Estimates, from a fitted model

# ML-estimated Debye temperature [K]; ML-estimated heat of formation [eV per atom]; ML-estimated Young's modulus [gigapascals]
Ta₂V₂.₉₅Si₁.₀₅ 403 -0.37 270
Ce0.08Nd0.92Sb 231 -1.31 90
V₂AlGe 455 -0.33 200
PrCa4Sb12 212 -0.65 60
Zr₂Ni₀.₇₁Ru₀.₂₉ [I4/mcm] 215 -0.39 72
Zr₀.₈₅Hf₀.₁₅B₂ 864 -1.07 516
Cu2.9Ag0.1SbSe4 235 -0.22 57
B2Rh3Au 325 -0.28 210
TaAlFe2 519 -0.37 360
Ba₀.₃₉Sr₀.₆₁Pb₃ 130 -0.44 47
YBi₂ [Imma] 165 -0.67 62
CuIr2Te3.9Se0.1 163 -0.28 67
NbReAl 409 -0.40 300
ZnAg₂S₂ 205 -0.42 54
Cr₃Sn 401 0.03 170
Mo₅Ce₃ 211 -0.01 90